# ML estimates for real and hypothetical materials (not simulated directly)

ML-r2SCAN+U run on In₂CrO₃(PO₄) (space group P2₁) finished: transverse sound velocity = 3.24 km/s
ML-r2SCAN+rVV10 run on ZnSc₂Se₄ (space group Fd3̄m) finished: transverse sound velocity = 2.51 km/s
ML-r²SCAN run on Ac₂Pt₃Si (space group P6̄) finished: transverse sound velocity = 1.48 km/s
ML-r²SCAN run on Y₄Ir₃O₅ (space group C2/m) finished: transverse sound velocity = 2.57 km/s
ML-r²SCAN run on BaRh₁₅ (space group P6̄m2) finished: transverse sound velocity = 2.67 km/s
ML-r²SCAN run on Ba2CdReS6 (space group Fm-3m) finished: transverse sound velocity = 2.20 km/s
ML-r²SCAN run on Sc₃Mg₂Sn (space group Cmmm) finished: transverse sound velocity = 2.90 km/s
ML-r2SCAN+rVV10 run on Na2TiCl6 (space group R-3) finished: transverse sound velocity = 1.93 km/s
ML-r²SCAN run on Ge₃As₆PdO₂₀ (space group C222) finished: transverse sound velocity = 2.78 km/s
ML-r2SCAN+rVV10 run on Si24I28As2 (space group P-1) finished: transverse sound velocity = 1.36 km/s
ML-r²SCAN run on Mg₄Sc₃V₃Si₆Pb (space group P4/mmm) finished: transverse sound velocity = 3.88 km/s
ML-r²SCAN run on CuZrN₂ (space group R3̄m) finished: transverse sound velocity = 2.79 km/s
ML-r2SCAN+rVV10 run on C14H14N2Ag2O5 (space group Pc) finished: transverse sound velocity = 1.85 km/s
ML-r2SCAN+rVV10 run on C₁₂H₈CdN₁₀O₂ (space group Aea2) finished: transverse sound velocity = 1.99 km/s
ML-r2SCAN+rVV10 run on MgHgZn2S4 (space group I-42m) finished: transverse sound velocity = 2.28 km/s
ML-r²SCAN run on Al₃Fe₁₅B₈Mo₁₄ (space group C2) finished: transverse sound velocity = 3.82 km/s